Task: estimate the ML-r²SCAN, without spin-orbit coupling, averaged at 300 K, over all directions result for Na$_{2}$SiN$_{2}$ (I$\bar{4}$2d, #122).
Answer: direction-averaged hole mass 2.47 m_0

Q: What does ML-r²SCAN give for LiTiCO$_{7}$V (P$\bar{1}$, #2)?
A: The effective mass of holes is 6.3 m_0.

Task: estimate the ML-r²SCAN+rVV10 result for C$_{9}$H$_{14}$S$_{4}$O$_{3}$ (Pc, #7).
Answer: effective mass of holes 9.0 m_0

Q: What does ML-r²SCAN give for IrRbClO$_{6}$ (P312, #149)?
A: The effective mass of holes is 7.6 m_0.